Estimated by a model fitted to DFT

formula; space group; case; functional; remark; result
monoclinic HfO2; -; 1NN complex of C occupying one O site with an extra Fe atom between lattice sites; surrogate HSE06; -; neutral complex dissociation energy 2.85 eV
wurtzite AlN; -; iron at an aluminum site beside boron replacing an aluminum atom; surrogate HSE06; shallow levels aren't counted; transition level above valence band (+1/0) 0.71 eV
hexagonal La2O3; P-3m1; complex of a C atom occupying a La site and Nb on the La site; ML-predicted HSE06; -; defect-pair binding energy for C_La(-4) + Nb_La(0) → C_La–Nb_La(-4) 1.41 eV
α-Al2O3; -; P substituting for O next to a V_O vacancy; ML-HSE06; -; complex binding energy with E_F at the valence band's top -2.43 eV
monoclinic ZrO2; -; substitutional La on the Zr site directly beside a single O atom replacing Zr; estimated HSE06; shallow levels aren't counted; -2/-3 level, VBM-referenced 3.53 eV
Cu2O; Pn-3m; S_O-Ti_Cu complex; ML-estimated HSE06; -; pair binding energy at total charge 0 0.16 eV
GaN; -; W_int [+4], wurtzite; ML-predicted HSE06; -; rate-limiting migration barrier 1.59 eV
alpha-quartz SiO2; -; Fe_Si-V_Si complex; estimated HSE06; shallow levels aren't counted; distance of the -4/-5 level below the conduction band 1.57 eV
3C-SiC; F-43m; Ge_Si-Sn_C complex; estimated HSE06; shallow levels aren't counted; CBM-referenced depth of ε(+2/+1) 1.94 eV
BN; F-43m; nearest-neighbour pair of one H atom in an interstitial position and substitutional Ag on the B site; ML-predicted HSE06; -; binding energy (positive if they attract) (Ag_B(-2) + H_i(+1) → Ag_B–H_i(-1)) 3.36 eV
bulk 2H-WS2; -; B on W's site next to interstitial Cl; ML-estimated HSE06; shallow levels aren't counted; charge transition level (-1/-2) below the conduction band minimum 0.58 eV
zinc-blende InP; -; single W atom replacing In paired with substitutional N on the P site at nearest-neighbour distance; estimated HSE06; -; complex binding energy, N_P(0) + W_In(+2) → N_P–W_In(+2) 0.19 eV
Hf0.5Zr0.5O2 in hafnia's polar orthorhombic form, with Hf and Zr in alternate (001) planes; -; Re occupying one Zr site next to Ta on the Hf sublattice; estimated HSE06; -; pair binding energy (Re_Zr(+3) + Ta_Hf(+1) → Re_Zr–Ta_Hf(+4)) -0.14 eV
InGaZnO4; P2/m; Sr on Ga's site next to interstitial F, an ordered alloy; ML-estimated HSE06; -; binding energy for E_F pinned at the valence band's top 0.66 eV
alpha-SnO; P4/nmm; C substituting for O paired with a S atom occupying an O site; ML-predicted HSE06; shallow levels aren't counted; ε(+4/+1) above the valence band maximum 0.18 eV
germanium; -; vacancy-assisted Li on Ge sites (with V_Ge) in the -1 charge state; ML-HSE06; -; migration barrier 1.29 eV
wurtzite ZnO; -; one Nb atom in place of a host Zn atom immediately neighbouring C occupying one O site; ML-HSE06; shallow levels aren't counted; +3/+2 transition level relative to the CBM (downward) 2.12 eV
diamond; -; single F interstitial with the P-on-C substitution as its nearest neighbour; ML-estimated HSE06; -; E_B (neutral) 5.78 eV
rock-salt MgO; -; Sc on Mg's site next to Y on Mg's site; ML-predicted HSE06; -; fixed-charge binding energy for Sc_Mg(0) + Y_Mg(0) → Sc_Mg–Y_Mg(0) 0.6 eV
Sc2O3; Ia-3; vacancy-mediated Ca diffusion, bixbyite, on Sc's site, paired with a vacancy of Sc, charge -4; estimated r2SCAN; -; migration barrier 2.62 eV
sinoite (Si2N2O); -; single Co interstitial immediately neighbouring substitutional C on the O site; estimated HSE06; shallow levels aren't counted; E(0/-1) − E_VBM 3.49 eV
zinc-blende GaAs; -; 1NN complex of the C interstitial with the Cu interstitial; estimated HSE06; -; binding energy for E_F pinned at the valence band's top 0.32 eV
zinc-blende GaSb; -; extra Co atom between lattice sites directly beside Cl on the Sb sublattice; ML-estimated HSE06; shallow levels aren't counted; +2/+1 charge-state transition energy above the VBM 0.05 eV
beta-Si3N4; P63/m; interstitial Be atom and one C atom in place of a host N atom on neighbouring sites; ML-HSE06; -; binding energy, neutral complex from neutral partners 2.4 eV